Rough figures, taken from calculations and perturbed at random

4H-SiC, As at a Si site next to a vacant Si site
functional: approximate HSE06
remark: As_Si–v_Si(+1) can rearrange into a lower defect; As_Si–v_Si can rearrange into a lower defect; v_Si can rearrange into a lower defect
stabilization energy of the pair in As_Si(+1) + v_Si(0) → As_Si–v_Si(+1): 0.35 eV

diamond cubic Si, substitutional P on the Si site with Zn on the Si sublattice as its nearest neighbour
functional: approximate HSE06
stabilization energy of the pair in P_Si(+1) + Zn_Si(-1) → P_Si–Zn_Si(0): 0.85 eV